amorphous Ta77Al23 oxynitride with 32% N | an ML model of a learned potential | mass density ρ_m: 6.09 g cm⁻³
Cs5TlBr6 [C2/m] | ML-r2SCAN+rVV10 | m_h: 8.1 m_0